Predictions of a model fitted to DFT for real and hypothetical materials (not calculations)

non-crystalline Ta2O5-TiO2-HfO2 (38.5 mol% TiO2 and 13.3 mol% HfO2, balance Ta2O5) / ML-r2SCAN+rVV10 (remark: a learned potential made the glass) / E_form -3.15 eV atom⁻¹
TaRu contact to Si(110), with interfacial Se / ML-r2SCAN / specific interfacial energy 0.00 J m⁻²
CdSnAs2 (space group I-42d) / ML-r2SCAN (remark: without LO-TO splitting) / highest-frequency Γ mode without LO–TO splitting 228 cm^-1
Ba2GdF7 (space group P21/c), (1 0 -2)-oriented surface, from the bulk band edges / ML-HSE06 / valence band maximum below the vacuum level 9.12 eV
NiH23C15N11O6 (space group C2/c) / ML-r2SCAN+rVV10 / predicted electronic band gap 2.76 eV
junction between Zn0.5625Cd0.25Mg0.1875Te and AlSb (substrate: InAs0.9375Sb0.0625(001)) / ML-HSE06+SOC (remark: this method failed a lab check) / conduction-band edge of AlSb above that of Zn0.5625Cd0.25Mg0.1875Te 0.09 eV
Sm3CO2 (space group C2/c), (1 1 1)-oriented surface / ML-r2SCAN / work function φ 2.11 eV
SrCuTeF (space group P4/nmm), H_i, at the allowed chemical potentials that minimize its formation energy / ML-r2SCAN with HSE06 band edges (remark: further charges may be stable) / defect formation energy E^f for a mid-gap Fermi level 1.78 eV
Ir(001) on top of InTaO4(−111) / ML-r2SCAN+rVV10 with HSE06 band edges / n-type Schottky barrier 2.36 eV
non-crystalline Se40Ge34S16Sb10 / ML-r2SCAN+D3 (remark: a learned potential made the glass) / E_form -0.17 eV atom⁻¹
In0.3125Ga0.6875P/Al0.5625Ga0.4375As on GaAs(001) / ML-HSE06+SOC (remark: this method failed a lab check) / conduction-band edge of Al0.5625Ga0.4375As above that of In0.3125Ga0.6875P 0.09 eV
SrCaLuInTe4 (space group P2/m), H_i / an ML model of the study of a defect (r2SCAN+rVV10, against HSE06's band edges) (remark: further charges may be stable) / energy of formation of the defect with the Fermi energy at the gap centre, in the growth limit that favours it 1.16 eV
non-crystalline Ti0.72Ge0.28O2 / ML-r2SCAN with HSE06's shift (remark: a learned potential made the glass; this method failed a lab check) / predicted Tauc optical gap 4.19 eV
Bi(0001) on top of LiNbO3(11−20) / ML-r2SCAN+rVV10 (remark: this method failed a lab check) / ideal work of separation 0.31 J m⁻²
La3NiScS7 (space group P63) / ML-r2SCAN (remark: without LO-TO splitting) / highest-frequency Γ mode without LO–TO splitting 366 cm^-1
MgCdZnAs2 (space group P42/nmc) / ML-HSE06 / predicted electronic band gap 0.78 eV